Values estimated by a neural network for materials that may not exist (not calculations):

At the ML-r2SCAN level, MgZn2-type ZrRu₂ shows a modulus of rigidity of 65 GPa.
According to ML-r2SCAN+rVV10, a-Zr₀.₇₈Al₀.₂₂O₁.₈₉ (remark: a learned potential made the glass) has a mass density of 5.11 g/cm3.
At the ML-r2SCAN+rVV10 level, the Al₃Sc (111)/SnO₂ (110) interface (remark: this method failed a lab check) shows an interface separation energy of 2.08 J/m^2.
At the ML-HSE06 level, Sn2SiO6 (P6322) shows an estimated E_gap of 3.34 eV.